I3 N1's ML-estimated E_g is 1.92 eV.
Actually the ML-estimated total thermal conductivity of Bi2 Cl3 Cs3 F6 is 0.0031 W/(cm K).
At room temperature, As1.3Sb0.7 (R3m) has an ML-estimated thermionic work function of 4.6 eV.
-- ML-estimated E_g of Rb0.9Cs0.1CaCl3 is 7.80 eV
Near room temperature, the ML-estimated thermal conductivity of Zn0.51Mg0.49Se is 4.88 W/(m K).
The ML-estimated melting point characteristic of Mn1 Pt2 is 2293 kelvin.
Tl2.55Cu0.45AsSe3? ML-estimated elastic constant C33 is 36.2 gigapascals.
In what follows, the ML-estimated formation enthalpy of Mn3P2 [I4/mmm] is taken as -0.48 eV/atom.
Recall that the ML-estimated work function of BaCr2Ge2 is 2.89 eV.
yeah Ga4 Ge2 Rh1 Sc1 has an ML-estimated Debye temperature of 377 K
Cl16 Ir1 K4 Re2 | ML-estimated bandgap | 1.75 eV
At room temperature, GdNbS4 has an ML-estimated band gap energy of 1.53 eV.
The ML-estimated band gap energy of La3 O4 S2 Sc1 is 3.93 electron volts.
RT ML-estimated Debye temperature of Bi2 Pt1 Y1: 132 K
Ge0.97Sc0.03S1.985 (P21/c) (RT): ML-estimated band gap = 2.7 eV
Hint: Bi1 Ca1 O1 P1 [P4/nmm] has an ML-estimated lattice parameter a of 6.83 Å.